Machine-learning estimates, not calculations

ML-r2SCAN+rVV10 run on F-43m BeSe(110) on F-43m GaSb(110) finished: work of separation = 0.2 J/m²
ML-r2SCAN+rVV10 run on body-centered tetragonal In (101)/fcc Ac (111) finished: work of separation = 1.8 J/m²
ML-r2SCAN+rVV10 run on orthorhombic Ba2ZnSb2 (110)/cubic AgBr (111) finished: work of separation = 1 J/m²
ML-r2SCAN+rVV10 run on P-3m1 Er2O2Se(01-11) on P212121 Ag2SiO3(011) finished: work of separation = 1.1 J/m²
ML-r2SCAN+rVV10 run on P-3m1 Sb2Te(0001) on P6/mmm NbAu2(10-11) finished: work of separation = 1.4 J/m²
ML-r2SCAN+rVV10 run on R-3m YOF(0001) on P-3m1 TiS2(0001) finished: work of separation = 0.3 J/m²
ML-r2SCAN+rVV10 run on Heusler Co2FeSi (111)/tetragonal VNi3 (001) finished: work of separation = 5 J/m²
ML-r2SCAN+rVV10 run on hexagonal WN (0001)/hexagonal Dy (0001) finished: work of separation = 5.3 J/m²
ML-r2SCAN+rVV10 run on cubic LaS (100)/tetragonal SrNb4O6 (001) finished: work of separation = 2.1 J/m²
ML-r2SCAN+rVV10 run on Rh (111) on AlN (10−10) (remark: this method failed its lab check) finished: work of separation = 2.9 J/m²
ML-r2SCAN+rVV10 run on tetragonal SnO2 (100)/perovskite GdScO3 (001) finished: work of separation = 2.5 J/m²
ML-r2SCAN+rVV10 run on CoAl(110) on Mo-ended Mo3Si(110) (A15 structure) (remark: this method has passed no lab check, and failed one on pairs that react) finished: work of separation = 4.5 J/m²
ML-r2SCAN+rVV10 run on tetragonal MoO2 (001)/tetragonal TeO2 (100) (remark: this method failed a lab check: work of separation) finished: work of separation = 1.1 J/m²
ML-r2SCAN+rVV10 run on marcasite-type CuSe2 (101)/MoSi2-type OsAl2 (001) (remark: this method failed a lab check: work of separation) finished: work of separation = 2.1 J/m²
ML-r2SCAN+rVV10 run on P-4m2 HgCdTe2(001) [zincblende (100)] on Pa-3 MgSe2(100) finished: work of separation = 0.5 J/m²
ML-r2SCAN+rVV10 run on rocksaline MgMoN2 (10-12)/cubic NaCl (100) finished: work of separation = 0.4 J/m²
ML-r2SCAN+rVV10 run on cubic ThN (100)/AlB2-type YSi2 (10-10) finished: work of separation = 1.9 J/m²
ML-r2SCAN+rVV10 run on cubic ZrMo2 (111)/hexagonal TaSi2 (10-11) finished: work of separation = 4.8 J/m²
ML-r2SCAN+rVV10 run on cubic CaTe (100)/rhombohedral Ca2PI (0001) finished: work of separation = 0.2 J/m²
ML-r2SCAN+rVV10 run on hexagonal Cd (10-10)/cubic ErSb (100) finished: work of separation = 0.9 J/m²
ML-r2SCAN+rVV10 run on rhombohedral Ca2PI (0001)/rhombohedral RbSmSe2 (0001) finished: work of separation = 0.2 J/m²
ML-r2SCAN+rVV10 run on cubic LaSn3 (100)/fcc Pt (111) finished: work of separation = 3.5 J/m²
ML-r2SCAN+rVV10 run on Pm-3m NbO(100) on Fm-3m Au(100) finished: work of separation = 3.3 J/m²
ML-r2SCAN+rVV10 run on tetragonal TiAlN2 (110) [rock salt (100)]/cubic CdS (100) (remark: this method failed a lab check: work of separation) finished: work of separation = 1.1 J/m²